Mg3V3InIr3Rh6C4 (P4/mmm) by ML-r²SCAN → lowest bulk plasmon energy 15.4 eV
Y2Ir3PdIn4 (P-4m2, #115) by ML-r²SCAN → lowest bulk plasmon energy 12.5 eV
Y3RhAg (Fmmm, #69) by ML-r²SCAN → lowest bulk plasmon energy 11.7 eV
Cd5Cu3NiRu5 (I-42m) by ML-r²SCAN → lowest bulk plasmon energy 11.1 eV
VZnAl2 (P4/mmm, #123) by ML-r²SCAN → lowest bulk plasmon energy 16.7 eV
Y2MnPdN (P4/mmm, #123) by ML-r²SCAN → lowest bulk plasmon energy 11.5 eV
S4Pd3Al (P4/mmm, #123) by ML-r²SCAN → lowest bulk plasmon energy 17.9 eV
Sn4RhPt2S (R-3m, #166) by ML-r²SCAN → lowest bulk plasmon energy 15.8 eV
Zr10Cu6Ni (P-31m) by ML-r²SCAN → lowest bulk plasmon energy 15.3 eV
Sr2Cr2PtSe11 (P-3m1, #164) by ML-r2SCAN+rVV10 → lowest bulk plasmon energy 17.3 eV
ScZn3Ga3Cu6 (Immm, #71) by ML-r²SCAN → lowest bulk plasmon energy 13.8 eV
Ga5Fe6Sb3Pt3 (F-43m, #216) by ML-r²SCAN → lowest bulk plasmon energy 17.1 eV
Bi5Sn3 (Cmcm, #63) by ML-r²SCAN → lowest bulk plasmon energy 13.7 eV
HfTiAl6 (I4mm, #107) by ML-r²SCAN → lowest bulk plasmon energy 16.7 eV
HfZr7In4C2N2 (P-3m1, #164) by ML-r²SCAN → lowest bulk plasmon energy 14.6 eV
La3Pt2Si2 (Cmcm, #63) by ML-r²SCAN → lowest bulk plasmon energy 13.1 eV
Zr3Ir2InZnGa2 (P31m) by ML-r²SCAN → lowest bulk plasmon energy 15.5 eV
Ag7In2Ge2 (C2/m, #12) by ML-r²SCAN → lowest bulk plasmon energy 10.2 eV
BaRu2In2 (P4/nmm, #129) by ML-r²SCAN → lowest bulk plasmon energy 11.1 eV
BaPtCuSn2 (Pmma, #51) by ML-r²SCAN → lowest bulk plasmon energy 11.8 eV
CaNiAg2 (Cmcm) by ML-r²SCAN → lowest bulk plasmon energy 8.6 eV
MnCu7 (Fm-3m, #225) by ML-r²SCAN → lowest bulk plasmon energy 10.4 eV
Co2In3 (P2/m) by ML-r²SCAN → lowest bulk plasmon energy 12.7 eV
Y4Cr2Sn3Ge3Pt8 (P-4m2, #115) by ML-r²SCAN → lowest bulk plasmon energy 14.9 eV
BiSi4In (Cmmm, #65) by ML-r²SCAN → lowest bulk plasmon energy 15.8 eV
La2Ag3 (I4/mmm, #139) by ML-r²SCAN → lowest bulk plasmon energy 10.4 eV
Lu2AuHg (Fm-3m, #225) by ML-r²SCAN → lowest bulk plasmon energy 11.7 eV
La2RhHf3 (P6_3/mmc, #194) by ML-r²SCAN → lowest bulk plasmon energy 12.8 eV
MgIr2 (Fd-3m, #227) by ML-r²SCAN → lowest bulk plasmon energy 16.8 eV
Al6Zn3Pd4Pt2 (Cm, #8) by ML-r²SCAN → lowest bulk plasmon energy 17.1 eV
AlZn (Pm-3m) by ML-r²SCAN → lowest bulk plasmon energy 14.0 eV
Fe2PdS4 (Cmm2, #35) by ML-r2SCAN+rVV10 → lowest bulk plasmon energy 16.3 eV